Estimated by a model fitted to DFT

cubic Si(111) grown on rhombohedral AlF3(10-14) by surrogate r2SCAN+rVV10 => work of separation 1 J/m²
Zn(0001) bonded to MgB-ended MgB2(10−14) by surrogate r2SCAN+rVV10 (remark: this method has passed no lab check, and failed one on pairs that react) => work of separation 1.71 J/m²
cubic VRh3(100) grown on monoclinic HfSe3(001) by surrogate r2SCAN+rVV10 (remark: this method failed a lab check: work of separation) => work of separation 1.99 J/m²
tetragonal TiSb2(112) grown on hexagonal Zr(0001) by surrogate r2SCAN+rVV10 => work of separation 3.24 J/m²
orthorhombic CaTiO3(010) grown on cubic ZnS(110) by surrogate r2SCAN+rVV10 => work of separation 0.82 J/m²
hexagonal BN(0001) grown on rhombohedral KLaS2(0001) by surrogate r2SCAN+rVV10 => work of separation 0.21 J/m²
cubic LaS(100) grown on tetragonal Hf5Te4(110) by surrogate r2SCAN+rVV10 => work of separation 0.89 J/m²
orthorhombic GdGaO3(100) grown on orthorhombic LaCrO3(001) by surrogate r2SCAN+rVV10 => work of separation 3.22 J/m²
tetragonal NbIr(100) grown on SiO2(001) [P4_12_12] by surrogate r2SCAN+rVV10 (remark: this method failed a lab check: work of separation) => work of separation 2.6 J/m²
P63/mmc Ti2AlN(10-10) on P21/c Bi2O3(010) by surrogate r2SCAN+rVV10 (remark: this method failed a lab check: work of separation) => work of separation 1.07 J/m²
cubic LaNi2(110) grown on cubic Ca2Ta2O7(110) by surrogate r2SCAN+rVV10 (remark: this method failed a lab check: work of separation) => work of separation 1.35 J/m²
orthorhombic Ba2ZnBi2(010) grown on monoclinic LiTa3O8(110) by surrogate r2SCAN+rVV10 => work of separation 0.73 J/m²